Formula & Functional & Remark & Result \\
\hline
AlNbO$_{4}$(110)/InGaO$_{3}$(11$\bar{2}$0) & ML-r²SCAN+rVV10 with HSE06 band edges & - & E$_{c}$(AlNbO$_{4}$) - E$_{c}$(InGaO$_{3}$) 1.75 eV \\
V$_{2}$O$_{5}$(001)/HfSiO$_{4}$(100) & ML-r²SCAN+rVV10 with HSE06 band edges & - & E$_{c}$(V$_{2}$O$_{5}$) - E$_{c}$(HfSiO$_{4}$) -5.45 eV \\
Si(100)/AgInTe$_{2}$(001) & ML-r²SCAN+rVV10 with HSE06 band edges & - & E$_{c}$(Si) - E$_{c}$(AgInTe$_{2}$) 0.20 eV \\
KCuO$_{2}$(110)/BaBr$_{2}$(101) & ML-r²SCAN+rVV10 with HSE06 band edges & - & E$_{c}$(KCuO$_{2}$) - E$_{c}$(BaBr$_{2}$) -1.68 eV \\
GaP(110)/SnSe(100) [Pnma], fit 2 & ML-r²SCAN+rVV10 with HSE06 band edges & - & E$_{c}$(GaP) - E$_{c}$(SnSe) 0.83 eV \\
AlNbO$_{4}$(001)/hexagonal ZnS(10$\bar{1}$0) [4H polytype] & ML-r²SCAN+rVV10 with HSE06 band edges & - & E$_{c}$(AlNbO$_{4}$) - E$_{c}$(ZnS) -0.69 eV \\
R-3c Fe2O3(01-12) on Pnna BiNbO4(100) & ML-r²SCAN+rVV10 with HSE06 band edges & - & E$_{c}$(Fe$_{2}$O$_{3}$) - E$_{c}$(BiNbO$_{4}$) 0.05 eV \\
ZnSe(110)/BaTi$_{2}$O$_{5}$(10$\bar{1}$) & ML-r²SCAN+rVV10 with HSE06 band edges & - & E$_{c}$(ZnSe) - E$_{c}$(BaTi$_{2}$O$_{5}$) 0.66 eV \\
Ba$_{3}$In$_{2}$O$_{6}$(001)/BeO(11$\bar{2}$0) & ML-r²SCAN+rVV10 with HSE06 band edges & - & E$_{c}$(Ba$_{3}$In$_{2}$O$_{6}$) - E$_{c}$(BeO) -5.64 eV \\
R-3m Sr2NBr(0001) on Pnma SrSnO3(010) & ML-r²SCAN+rVV10 with HSE06 band edges & - & E$_{c}$(Sr$_{2}$NBr) - E$_{c}$(SrSnO$_{3}$) 0.06 eV \\
AlF$_{3}$(0001)/rhombohedral MoS$_{2}$(0001) & ML-r²SCAN+rVV10 with HSE06 band edges & - & E$_{c}$(AlF$_{3}$) - E$_{c}$(MoS$_{2}$) 1.07 eV \\
film of Fm-3m thallium hexachloroplatinate (100) on Fm-3m magnesium selenide (100) & ML-r²SCAN+rVV10 with HSE06 band edges & - & E$_{c}$(Tl$_{2}$PtCl$_{6}$) - E$_{c}$(MgSe) -1.64 eV \\
P63/mmc MoS2(0001) on P63mc AlN(11-20), fit 2 & ML-r²SCAN+rVV10 with HSE06 band edges & - & E$_{c}$(MoS$_{2}$) - E$_{c}$(AlN) -3.33 eV \\
BaSnO$_{3}$(100)/RbAgO(100), fit 4 & ML-r²SCAN+rVV10 with HSE06 band edges & - & E$_{c}$(BaSnO$_{3}$) - E$_{c}$(RbAgO) -0.76 eV \\
R3c BiAlO3(11-20) on P-62m SrP(10-10) & ML-r²SCAN+rVV10 with HSE06 band edges & - & E$_{c}$(BiAlO$_{3}$) - E$_{c}$(SrP) -0.12 eV \\
TiO$_{2}$(110) [P4$_{2}$/mnm]/CdO(100) & ML-r²SCAN+rVV10 with HSE06 band edges & - & E$_{c}$(TiO$_{2}$) - E$_{c}$(CdO) 1.75 eV \\
BeSiN$_{2}$(010)/AlO$_{2}$H(100) & ML-r²SCAN+rVV10 with HSE06 band edges & - & E$_{c}$(BeSiN$_{2}$) - E$_{c}$(AlO$_{2}$H) 0.49 eV \\
F-43m CdTe(110) on P-3m1 Mg3Nb6O11(11-20) & ML-r²SCAN+rVV10 with HSE06 band edges & - & E$_{c}$(CdTe) - E$_{c}$(Mg$_{3}$Nb$_{6}$O$_{11}$) -0.61 eV \\
GdAlO$_{3}$(001)/BP(111)A, fit 3 & ML-r²SCAN+rVV10 with HSE06 band edges & 4f levels left out & E$_{c}$(GdAlO$_{3}$) - E$_{c}$(BP) 0.87 eV \\
hexagonal MoTe$_{2}$(0001)/BaSnO$_{3}$(110) & ML-r²SCAN+rVV10 with HSE06 band edges & - & E$_{c}$(MoTe$_{2}$) - E$_{c}$(BaSnO$_{3}$) 0.97 eV \\
YSF(0001)/CaS(100) & ML-r²SCAN+rVV10 with HSE06 band edges & - & E$_{c}$(YSF) - E$_{c}$(CaS) -0.50 eV \\
Pna21 ZnSiN2(010) on F-43m InSb(111)A & ML-r²SCAN+rVV10 with HSE06 band edges & - & E$_{c}$(ZnSiN$_{2}$) - E$_{c}$(InSb) 2.47 eV \\
Ba$_{5}$Nb$_{4}$O$_{15}$(0001)/BaMg$_{2}$As$_{2}$(0001) & ML-r²SCAN+rVV10 with HSE06 band edges & - & E$_{c}$(Ba$_{5}$Nb$_{4}$O$_{15}$) - E$_{c}$(BaMg$_{2}$As$_{2}$) -1.06 eV \\
Immm RbO(001) on F-43m ZnSe(110) & ML-r²SCAN+rVV10 with HSE06 band edges & - & E$_{c}$(RbO) - E$_{c}$(ZnSe) 2.85 eV \\
Cu$_{3}$VSe$_{4}$(110)/Si$_{3}$Ge(112) [diamond structure (110)] & ML-r²SCAN+rVV10 with HSE06 band edges & - & E$_{c}$(Cu$_{3}$VSe$_{4}$) - E$_{c}$(Si$_{3}$Ge) 0.34 eV \\
Fm-3m Li2O(111) on Fm-3m LiH(100) & ML-r²SCAN+rVV10 with HSE06 band edges & - & E$_{c}$(Li$_{2}$O) - E$_{c}$(LiH) 1.70 eV \\
R-3m NaHoS2(10-14) on Fm-3m K2O(111) & ML-r²SCAN+rVV10 with HSE06 band edges & 4f levels left out & E$_{c}$(NaHoS$_{2}$) - E$_{c}$(K$_{2}$O) -1.07 eV \\
BaGeO$_{3}$(001)/KLaO$_{2}$(10$\bar{1}$4), fit 2 & ML-r²SCAN+rVV10 with HSE06 band edges & - & E$_{c}$(BaGeO$_{3}$) - E$_{c}$(KLaO$_{2}$) -1.19 eV \\
LaBO$_{3}$(100)/AlGaN$_{2}$(100) [wurtzite (11-20)] & ML-r²SCAN+rVV10 with HSE06 band edges & - & E$_{c}$(LaBO$_{3}$) - E$_{c}$(AlGaN$_{2}$) 0.70 eV \\
Pnma La2TiO5(001) on R-3m La2GeI2(0001) & ML-r²SCAN+rVV10 with HSE06 band edges & - & E$_{c}$(La$_{2}$TiO$_{5}$) - E$_{c}$(La$_{2}$GeI$_{2}$) 3.18 eV \\
TlInTe$_{2}$(100)/WS$_{2}$(0001) & ML-r²SCAN+rVV10 with HSE06 band edges & - & E$_{c}$(TlInTe$_{2}$) - E$_{c}$(WS$_{2}$) -0.66 eV \\
Cu$_{3}$TaS$_{4}$(110)/InGaP$_{2}$(100) [zincblende (110)] & ML-r²SCAN+rVV10 with HSE06 band edges & - & E$_{c}$(Cu$_{3}$TaS$_{4}$) - E$_{c}$(InGaP$_{2}$) 0.64 eV \\